ML-r2SCAN on a learned potential's paths gives migration of the oxygen vacancy in francium rubidium tin oxide (FrRbSnO3) in C2/c (ion charge: -2, path: the easiest) a migration barrier of 0.5 eV.
ML-HSE06 on a learned potential's paths predicts that interstitial zinc (Zn_i) diffusion in Zn8TeS7 in F-43m (ion charge: 2, path: the easiest) has a migration barrier of 0.6 eV.